compound; symmetry; functional; highest longitudinal phonon frequency at gamma [cm-1]
ScAl7P8; Cmmm; ML-DFT-r2SCAN; 491